# Surrogate-model predictions

Calculations on the dilute limit of Zn doping in Hg (mercury) [R-3m] with ML-r2SCAN+rVV10 yield a solution energy E_sol (elemental solute reference) of 0.27 eV. With ML-r2SCAN+rVV10, we obtain for Cs2MgHgBr6 [Fm-3m] an effective mass (holes) of 1.14 m_0. Calculations on Sc3AuO [Pm-3m] with ML-r2SCAN+rVV10 yield an incompressibility of 130 GPa. Calculations on the (111) surface plane of AgPt6Rh [C222] with ML-DFT-r2SCAN yield a work function φ of 5.19 eV.